# Predictions of a model fitted to DFT for materials that may not exist (not simulated directly)

Calculations on dwornikite (NiSO4·H2O) with ML-r2SCAN+U (remark: without LO-TO splitting) yield a highest zone-center phonon of 3357 cm⁻¹.

Calculations on LuN3W in No. 161 with ML-DFT-HSE06 (remark: without LO-TO splitting) yield a highest zone-center phonon of 993 cm⁻¹.